Machine-learning estimates for materials that may not exist (not calculations):

Zn3CoRu2Au6 [Pm] was studied in ML-r²SCAN, where its hydrostatic bulk modulus equals 159 GPa.
Nb3WMo [C2/m] was studied in ML-r²SCAN, where its hydrostatic bulk modulus equals 221 GPa.
Zr4RhGeC2 [P-6m2] was studied in ML-r²SCAN, where its hydrostatic bulk modulus equals 163 GPa.
Y3Cu2Pd7 [R-3m] was studied in ML-r²SCAN, where its hydrostatic bulk modulus equals 136 GPa.
Sc3TlB [Pm-3m] was studied in ML-r²SCAN, where its hydrostatic bulk modulus equals 83 GPa.
Within ML-r²SCAN, PbZrS3 [Pnma] is found to have a hydrostatic bulk modulus of 32 GPa.
Ca2Pt2In3Al [Cm] was studied in ML-r²SCAN, where its hydrostatic bulk modulus equals 70 GPa.
Bi2PdS4 [I4cm] was studied in ML-r²SCAN, where its hydrostatic bulk modulus equals 38 GPa.
In2GeTe4 [I-4] was studied in ML-r2SCAN+rVV10, where its hydrostatic bulk modulus equals 21 GPa.
Within ML-r²SCAN, AuGeSiP3 [Cm] is found to have a hydrostatic bulk modulus of 89 GPa.
TbPt2B2C [I4/mmm] was studied in ML-r²SCAN, where its hydrostatic bulk modulus equals 215 GPa.
Within ML-r²SCAN, Sr2NiRhZn6 [R-3m] is found to have a hydrostatic bulk modulus of 66 GPa.
HfZnSn5Au [P4/mnc] was studied in ML-r²SCAN, where its hydrostatic bulk modulus equals 70 GPa.
Cr5Rh6Sb [C2/m] was studied in ML-r²SCAN, where its hydrostatic bulk modulus equals 187 GPa.
Pr2ZrTa3Se2N7 [Cc] was studied in ML-r²SCAN, where its hydrostatic bulk modulus equals 131 GPa.
NdNi2Si [Pnma] was studied in ML-r²SCAN, where its hydrostatic bulk modulus equals 121 GPa.